Task: estimate the ML-r2SCANh result for tetragonal MoRaO₄ [No. 88].
Answer: optical permittivity ε_opt 3.20

Task: estimate the ML-DFT (r2SCAN) result for orthorhombic CaSbO₅As(100) surface [No. 19].
Answer: surface energy per unit area 0.45 J/m²

Task: estimate the ML-r2SCAN+rVV10 result for monoclinic HgSnFeS₃ [No. 11].
Answer: bulk elastic modulus 24.4 GPa

Q: What does ML-DFT (r2SCAN) give for trigonal Sc₂Na₅O [No. 164]?
A: The bulk resistivity at room temperature is 11.1 uOhm cm.

Task: estimate the ML-r2SCAN+rVV10 result for monoclinic Bi₃MnSe₆Cl₈ [No. 7].
Answer: predicted band-gap energy 0.70 eV

Task: estimate the ML-DFT (r2SCAN) result for hexagonal ZnNb₄GeN₂ [No. 187].
Answer: predicted band-gap energy 0.00 eV

Q: What does ML-DFT (r2SCAN) give for the interface between crystalline Ir₃Cd and a-HfO₂ (remark: a learned potential made the glass)?
A: The work of separation W_sep without relaxation is 1.38 J/m².

Task: estimate the ML model of the study of adsorption in HSE06+D4 (starting from r2SCAN+rVV10's structures) result for tetragonal In₃NiIr₄(001) surface [No. 123].
Answer: HSE06+D4 adsorption energy of sulfur -1.80 eV

Task: estimate the ML-DFT (r2SCAN) result for MgSb2O4 [P42/mbc].
Answer: orientation-averaged linear expansion coefficient α(300 K) 8.8 ×10⁻⁶ K⁻¹

Task: estimate the ML-hybrid DFT (HSE06) result for trigonal Al₂PbGe₂O₈ [No. 147].
Answer: predicted band-gap energy 5.23 eV

Q: What does ML-DFT (r2SCAN) give for Sr5IrAu [C2/c]?
A: The formation energy from the elements is -0.33 eV/atom.

Q: What does ML-r2SCAN+rVV10 give for amorphous In11Te36S44Se9 (remark: a learned potential made the glass)?
A: The ΔE_form is -0.08 eV/atom.

Task: estimate the ML-r2SCAN with hybrid band edges result for a film of a-Ga₀.₆Be₀.₄O₀.₇₉N₀.₃₄ on single-layer MoS₂ (remark: a learned potential made the glass; this method failed a lab check).
Answer: conduction-band offset (insulator minus the semiconductor) 1.22 eV

Q: What does ML-r2SCAN+U+rVV10 give for orthorhombic Pt₃MnO₆ [No. 65]?
A: The shear modulus of elasticity is 75 GPa.

Task: estimate the ML-DFT (r2SCAN) result for triclinic SnHgAg₂Se₃S [No. 1].
Answer: clamped-ion permittivity ε∞ computed with the r2SCAN functional 9.4

Task: estimate the ML-r2SCAN+rVV10 with HSE06 band edges result for hexagonal MoSe₂(0001) covered by tetragonal TaRu(101) (remark: this method failed a lab check).
Answer: n-type SBH 0.56 eV